- Ca5Ge3/3C-SiC(100) interface: ML-DFT-r2SCAN energy per unit interface area 1.55 J/m²
- AgIn5S8 (silver indium sulfide) [Pmma], Ag antisite on the S site: ML-DFT-HSE06 (remark: further charges may be stable) (1-/0) thermodynamic transition level above the valence band edge 1.37 eV
- Al5BeCo3Mn2Ta(10-14) [R-3m]: ML-RPBE nitrogen adsorption energy calculated with the RPBE functional -1.42 eV
- intermetallic Er2Co15Ga2 [R-3m]: ML-DFT-r2SCAN shear elastic modulus 63 GPa
- amorphous ZnO-GeO2-HfO2 (44 mol% GeO2 and 5 mol% HfO2, balance ZnO): ML-DFT-r2SCAN (remark: a learned potential made the glass) static dielectric constant 11.1
- AgGaCl5 (silver gallium chloride) [C2/c]: ML-r²SCAN+rVV10 shear elastic modulus 6.2 GPa
- strontium sulfide (SrS) [R3m], Nd on the Sr site, in the growth environment that most promotes this defect: ML-r²SCAN+rVV10 with HSE06 band edges (remark: further charges may be stable) formation energy with the Fermi level at midgap -0.90 eV
- Cl2O3Si2(321) [I213]: ML-DFT-r2SCAN ionisation energy 7.92 eV
- B-terminated W2B(001) with a Pt(111) overlayer: ML-r²SCAN+rVV10 (remark: this method failed a lab check) interfacial cleavage energy 4.48 J/m²
- V2Fe2C3 (vanadium iron carbide) [C2/m], (10-2) surface: ML-DFT-r2SCAN surface formation energy 1.64 J/m²
- LiN5Na2Si2Sn2 [Pmn21]: ML-DFT-HSE06 estimated band gap Eg 2.38 eV
- Er2FeSi3 (erbium iron silicide) [P63/mmc], neutral vacancy on the Fe sublattice, μ_Fe at the Fe-rich limit: ML-DFT-r2SCAN formation energy 1.06 eV
- SiGe–a-Hf0.9Si0.1O1.45N0.36 interface: ML-r²SCAN with hybrid band edges (remark: a learned potential made the glass; this method failed a lab check) conduction band offset (insulator minus the semiconductor) 1.71 eV
- Ba3CoScO6 [R-3c]: ML-DFT-r2SCAN shear elastic modulus 62 GPa
- C3Cu8In3P(001) [P4/nmm]: ML-DFT-r2SCAN ΔE_F* (r2SCAN) -0.58 eV
- Sr2Al3Si (strontium aluminum silicide) [Fmmm], Al hopping between interstitial positions, path: the easiest: ML-r²SCAN on a learned potential's paths diffusion energy barrier 0.67 eV